Surrogate-model predictions for real and hypothetical materials

According to ML-r²SCAN, Er₃MgAl₄ (space group P4₂mc, #105) has a resistivity ρ at 300 K of 26.1 μΩ-cm.